Machine-learning estimates for known or invented materials (not first-principles results):

| Crystal | Symmetry | System | Theory | Remark | Result |
|---|---|---|---|---|---|
| La₂InGaSe₅ | P2/c | - | ML-r2SCAN+rVV10 | - | shear modulus 22 GPa |
| SiGe (110) covered by Pt₂Ge | - | - | ML-r2SCAN with HSE06 band edges | this method failed a lab check | electron barrier 0.8 eV |
| PbTi0.25Ge0.75O3/AgNbO3 on SrSnO3(001) | - | - | an ML model of a dielectric-dependent hybrid with spin–orbit coupling | this method failed a lab check | hole barrier from the first layer into the second 0.1 eV |
| W | - | isolated Zn impurity | ML-r²SCAN | - | heat of solution from its element 1.2 eV |
| Cs₃La₂Br₉ | P3̄m1 | Br vacancy defect (Vac_Br), in the growth that favours it most | ML-r2SCAN+rVV10 with HSE06 band edges | further charges may be stable | formation energy with Fermi level in mid gap -0.1 eV |
| Ga₂S₃ | P6₁ | substitutional Fe on the Ga site (Fe_Ga), in the growth that favours it most | ML-r2SCAN with HSE06 band edges | further charges may be stable | formation energy with Fermi level in mid gap 0.5 eV |
| AlGaN₂ (0001) covered by NbIr | - | - | ML-r2SCAN with HSE06 band edges | this method failed a lab check | electron barrier 1.8 eV |
| zinc blende-structured BN (110) covered by Pd (001) | - | - | ML-r2SCAN+rVV10 with HSE06 band edges | - | electron barrier 3.2 eV |
| Ag₃Co(CN)₆ | P3̄1m | - | ML-r²SCAN | without LO-TO splitting | highest zone-center phonon 2286 cm⁻¹ |
| SrIn₃FeBi₃SeF₁₉ | P1̄ | - | ML-r²SCAN | - | electronic permittivity by r2SCAN 3.3 |
| AlP (110) covered by MoNi₄ | - | - | ML-r2SCAN with HSE06 band edges | this method failed a lab check | electron barrier 0.8 eV |
| Nb | - | isolated Ti impurity | ML-r²SCAN | - | heat of solution from its element 0.2 eV |
| amorphous Sn70Ge15Te15 oxide | - | - | ML-r2SCAN+rVV10 | a learned potential made the glass | density 6.0 g/cm³ |
| Na2Si2O5 | Pbcn | (100) surface, from the bulk band edges | ML-HSE | - | ionization energy 6.5 eV |
| a-Si-Ta-Al-O-N (cation ratio Si:Ta:Al = 68:20:12, N/(N+O) = 0.33) | - | - | an ML model of a learned potential | - | density 3.8 g/cm³ |
| Ge₂Te₃Pb₄Br₂ | Pmn2₁ | - | ML-HSE | - | predicted band gap 0.9 eV |
| Ga8SiGeAs4Se2 | P21/c | - | ML-r2SCAN+rVV10 | - | hole mass 0.4 m_e |
| RhSnS | Pbca | - | ML-r2SCAN+rVV10 | - | electron effective mass 1.0 electron masses |
| Sr3Pa2O8 | R-3m | - | ML-r2SCANh | without LO-TO splitting | highest zone-center phonon 697 cm⁻¹ |
| Pm-3m TbHg(111) on P4/nmm BaZrN2(001) | - | - | ML-r2SCAN+rVV10 with HSE06 band edges | this method failed a lab check; 4f levels left out | electron barrier 0.0 eV |
| PbV₂OTe₂ | I4/mmm | - | ML-r2SCAN+rVV10 | - | predicted band gap 0.0 eV |
| YZn12 on Si(111) | - | - | ML-r2SCAN with HSE06 band edges | this method failed a lab check | electron barrier 0.5 eV |
| Pd | I4₁/amd | isolated Rh impurity | ML-r²SCAN | - | heat of solution from its element 0.3 eV |
| C₁₇H₁₁LaO₁₁ | P1̄ | - | ML-HSE | - | predicted band gap 3.9 eV |
| Fm-3m TmN(100) on Pm-3m BaSnO3(100) | - | - | ML-r2SCAN+rVV10 with HSE06 band edges | 4f levels left out | valence offset (film less substrate) 2.3 eV |
| Nb₂C (011̄1) covered by TiAl (101) | - | - | ML-r2SCAN+rVV10 | this method failed a lab check | work of separation 3.7 J/m² |
| Ba3Hf2ZrO9 | P-3m1 | - | ML-r²SCAN | - | electronic permittivity 4.3 |
| AuV3O9 | C2/c | (010) surface | an ML model of the study of adsorption in HSE06 (starting from r2SCAN's structures) | - | adsorption energy of NH3 by HSE06 -1.3 eV |
| monolayer ZrS3 on Cu(111) | - | - | ML-r2SCAN+rVV10 | - | unrelaxed work of separation 1.5 J/m² |
| LiMgTiVP₂O₁₁ | P2₁ | (101̄) surface plane | ML-r²SCAN | - | surface energy 0.7 J/m² |
| GaAs (100) covered by LaPt₂ | - | - | ML-r2SCAN with HSE06 band edges | this method failed a lab check | electron barrier 0.4 eV |
| I41/amd ScVO4(101) on P63/mmc WSe2(0001) | - | - | ML-r2SCAN+rVV10 | this method failed a lab check | work of separation 0.4 J/m² |